Within ML-r2SCAN, Al$_{4}$Pt$_{2}$Zn$_{3}$ (C2/m) is found to have an interband imaginary permittivity ε″ at 1 eV of 35.8.

Within ML-r2SCAN, BiTi$_{3}$CaP$_{2}$O$_{3}$ (P4/mmm) is found to have an interband imaginary permittivity ε″ at 1 eV of 9.2.

Within ML-r2SCAN, GaAuZr$_{4}$C$_{2}$ (P$\bar{6}$m2) is found to have an interband imaginary permittivity ε″ at 1 eV of 33.7.

Within ML-r2SCAN, YCoRh2B (P4/mmm) is found to have an interband imaginary permittivity ε″ at 1 eV of 17.5.

Within ML-r2SCAN, ZrTi2Ag (C2) is found to have an interband imaginary permittivity ε″ at 1 eV of 48.5.

Zr3IrPtAuGa3 (P-6) was studied in ML-r2SCAN, where its interband imaginary permittivity ε″ at 1 eV equals 30.2.

Within ML-r2SCAN, ordered NiAl$_{0.5}$Ga$_{0.5}$ (Fm$\bar{3}$m) is found to have an interband imaginary permittivity ε″ at 1 eV of 1.67.

AlAuNd (P$\bar{6}$2m) was studied in ML-r2SCAN, where its interband imaginary permittivity ε″ at 1 eV equals 33.9.